Rough figures, taken from calculations and perturbed at random

* HfO2 (space group Pca2_1), defect pair of a strontium substitutional on hafnium and a strontium substitutional on hafnium: approximate hybrid DFT (HSE06) (-4/-2) defect level below the bottom of the conduction band 3.66 eV